Surrogate-model predictions for possibly hypothetical materials.

ML-HSE06+SOC gives Al0.125Ga0.875P/AlP on GaAs(001) (remark: this method failed a lab check) a VBO (Al₀.₁₂₅Ga₀.₈₇₅P − AlP) of 0.54 eV.
ML-HSE06+SOC predicts that the Al₀.₈₇₅Ga₀.₁₂₅As₀.₈₁₂₅P₀.₁₈₇₅/GaAsP (P fraction 0.8125) heterojunction on Ge(001) (remark: this method failed a lab check) has a VBO (Al₀.₈₇₅Ga₀.₁₂₅As₀.₈₁₂₅P₀.₁₈₇₅ − GaAs₀.₁₈₇₅P₀.₈₁₂₅) of -0.36 eV.
ML-HSE06+SOC gives the Si/Si₀.₀₆₂₅Ge₀.₈₄₃₇₅Sn₀.₀₉₃₇₅ heterojunction on Si₀.₇₅Ge₀.₂₅(001) (remark: this method failed a lab check) a VBO (Si − Si₀.₀₆₂₅Ge₀.₈₄₃₇₅Sn₀.₀₉₃₇₅) of -1.07 eV.
ML-HSE06+SOC predicts that Zn0.3125Cd0.6875Se/GaAs0.4375Sb0.5625 on InP(001) (remark: this method failed a lab check) has a VBO (Zn₀.₃₁₂₅Cd₀.₆₈₇₅Se − GaAs₀.₄₃₇₅Sb₀.₅₆₂₅) of -1.25 eV.
ML-HSE06+SOC gives the HgZnSe (Hg fraction 0.125)/InAlP (In fraction 0.125) heterojunction on Ge(001) (remark: this method failed a lab check) a VBO (Hg₀.₁₂₅Zn₀.₈₇₅Se − In₀.₁₂₅Al₀.₈₇₅P) of 0.02 eV.
ML-HSE06+SOC gives Al0.8125Ga0.1875As0.4375Sb0.5625/Si0.21875Ge0.75Sn0.03125 on Zn0.0625Cd0.9375S(001) (remark: this method failed a lab check) a VBO (Al₀.₈₁₂₅Ga₀.₁₈₇₅As₀.₄₃₇₅Sb₀.₅₆₂₅ − Si₀.₂₁₈₇₅Ge₀.₇₅Sn₀.₀₃₁₂₅) of -0.43 eV.
ML-HSE06+SOC predicts that In0.125Ga0.875As/In0.25Al0.3125Ga0.4375As on GaAs(110) (remark: this method failed a lab check) has a VBO (In₀.₁₂₅Ga₀.₈₇₅As − In₀.₂₅Al₀.₃₁₂₅Ga₀.₄₃₇₅As) of 0.11 eV.
ML-HSE06+SOC predicts that the AlGaN (Al fraction 0.0625)/GaP heterojunction on AlN(0001) (remark: this method failed a lab check) has a VBO (Al₀.₀₆₂₅Ga₀.₉₃₇₅N − GaP) of -0.50 eV.